Machine-learning estimates, not calculations

Within estimated r2SCAN+rVV10, the Sc(0001)–ZrSiO4(100) interface (remark: this method failed a lab check: a work of adhesion's change between two substrates) is found to have an ideal work of separation (W_sep) of 2 J/m².